AgCuNb2Se4 [P-3m1, trigonal] by ML-r2SCAN meta-GGA => formation energy -0.70 eV per atom
cubic C(110)/TiO2(100) [P42/mnm] interface by ML-r²SCAN+rVV10 with HSE06 band edges => valence offset (film less substrate) 1.35 eV
Ca2In on 6H-SiC(0001) by ML-r2SCAN meta-GGA => interface energy 1.39 J/m²
NbMgIn(10-10) surface [P-62m, hexagonal] by ML-r2SCAN meta-GGA => work function 4.01 eV
Na0.5Ag0.5NbO3/KNbO3 heterojunction on a (001) AgTa0.25Nb0.75O3 substrate by an ML model of a dielectric-dependent hybrid + spin-orbit coupling (remark: this method failed a lab check) => hole barrier from the first layer into the second 0.64 eV
Sb32Se58Si10 glass by ML-r²SCAN+D3 (remark: a learned potential made the glass) => formation energy -0.24 eV/atom
ZrO2 covered by crystalline Hf3V, with 4.5 interfacial O atoms per nm² by ML-r2SCAN meta-GGA (remark: a learned potential made the glass; this method failed a lab check) => effective work function 3.51 eV
ZnPtO2 [Ama2, orthorhombic] by ML-r2SCAN meta-GGA (remark: without LO-TO splitting) => highest zone-center phonon 660 cm⁻¹
RbGaSe3 [Cc, monoclinic] by ML-r²SCAN+rVV10 => hole mass 1.65 m_e
I41md NbP(001) on P63mc BeO(10-10) by ML-r²SCAN+rVV10 with HSE06 band edges (remark: this method failed a lab check) => electron barrier 4.75 eV
La8IrAu2C [P-1, triclinic], carbon diffusing interstitially, path: the easiest by ML-r²SCAN on a learned potential's paths => migration barrier 0.86 eV
VSe2–1L-BiOI interface by ML-r²SCAN+rVV10 with HSE06 band edges (remark: this method failed a lab check) => electron barrier 0.38 eV
ScAl3(100)/Ba2HfS4(001) junction by ML-r²SCAN+rVV10 (remark: this method failed a lab check) => work of separation 0.93 J/m²
lithium in copper at 900 K by ML-r2SCAN meta-GGA => free energy of segregation to grain boundaries -0.23 eV
Ca2PbI6(0001) surface [P-31m, trigonal] by ML-r²SCAN+rVV10 => ionization energy 6.81 eV
In0.625Al0.375As0.25P0.75/AlAs0.125P0.875 heterojunction on a (001) In0.0625Ga0.9375As substrate by ML-HSE06 + spin-orbit coupling (remark: this method failed a lab check) => electron barrier from the first layer into the second -0.50 eV